{"compound": "a-SiO2/a-HfO2 interface with W–Mg oxide interlayer (cation ratio 75:25)", "method": "ML-r2SCAN", "remark": "a learned potential made the glass; this method failed a lab check; the HfO2 is largely crystalline", "change in threshold voltage [V]": -0.194}
{"compound": "Na2S (sodium sulphide)", "space_group": "Fm-3m, no. 225", "system": "P on the S site", "method": "ML-r²SCAN with HSE06 band edges", "remark": "further charges may be stable", "(0/1-) charge transition level above the VBM [eV]": 2.23}
{"compound": "GaInNi5O8", "space_group": "P2/m, no. 10", "method": "ML-r2SCAN", "modulus of rigidity (G) [GPa]": 88}
{"compound": "B10BeC4", "space_group": "C2, no. 5", "system": "(100) surface, from the bulk band edges", "method": "ML-HSE06", "ionisation energy [eV]": 5.64}
{"compound": "Al0.5In0.5As/Al0.6875Ga0.3125As0.625Sb0.375 heterostructure (substrate: In0.125Al0.875As(001))", "method": "ML-HSE06 with spin–orbit coupling", "remark": "this method failed a lab check", "VBO (In0.5Al0.5As relative to Al0.6875Ga0.3125As0.625Sb0.375) [eV]": -0.37}
{"compound": "PbGe0.5Ti0.5O3/SrSnO3 heterostructure (substrate: GdScO3(001))", "method": "an ML model of a dielectric-dependent hybrid with spin–orbit coupling", "remark": "this method failed a lab check", "VBO (PbTi0.5Ge0.5O3 relative to SrSnO3) [eV]": 1.61}
{"compound": "Cu (111) deposited on BaO-terminated BaSnO3 (001)", "method": "ML-r²SCAN+rVV10", "remark": "this method failed a lab check", "interface separation energy [J/m^2]": 0.71}
{"compound": "CrF8V", "space_group": "C2/m, no. 12", "method": "ML-r²SCAN+U and HSE06", "electronic dielectric constant": 2.64}